# A fitted model's guesses for materials that may not exist

We ran ML-HSE on monoclinic Ca10Si2TeAu4S10 (#15) and found that its predicted energy gap is 1.4 eV.
We ran ML-HSE on rhombohedral AlInTe (#166) and found that its predicted energy gap is 0.0 eV.
When tetragonal Pt8Cr4Zn3V5Nb10 (#123) is calculated with ML-HSE, the predicted energy gap is 0.0 eV.
We ran ML-HSE on trigonal ordered Cs1.5Na0.5BeF4 (#164) and found that its predicted energy gap is 9.2 eV.
We ran ML-HSE on NaLiAgF4 (Cmcm) and found that its predicted energy gap is 2.1 eV.
We ran ML-HSE on orthorhombic Li2SbAu2Br10F3 (#33) and found that its predicted energy gap is 2.0 eV.
When monoclinic NaKAgO4N (#3) is calculated with ML-GW (G0W0@r2SCAN), the predicted energy gap is 3.3 eV.
We ran ML-HSE on tetragonal Co2Li3FrO4 (#142) and found that its predicted energy gap is 3.5 eV.
We ran ML-HSE on triclinic Ir2Pt6CoSr7O24 (#1) and found that its predicted energy gap is 1.6 eV.
We ran ML-HSE on rhombohedral NbAg7O6 (#146) and found that its predicted energy gap is 1.8 eV.
We ran ML-HSE on K6Ba4Co2Si3O15 (Cmcm) and found that its predicted energy gap is 4.1 eV.
When Ir2SiO6 (C2/m) is calculated with ML-HSE, the predicted energy gap is 0.5 eV.
We ran ML-HSEsol on rhombohedral SnIn4S8 (#160) and found that its predicted energy gap is 1.2 eV.
When orthorhombic GaLaSr3Br2O5 (#62) is calculated with ML-GW (G0W0@r2SCAN), the predicted energy gap is 5.9 eV.
When cubic ordered CsSr0.5Ca0.5Cl3 (#225) is calculated with ML-HSE, the predicted energy gap is 6.7 eV.
We ran ML-HSE on Rb3Cr4BiF18 (Pbcm) and found that its predicted energy gap is 5.1 eV.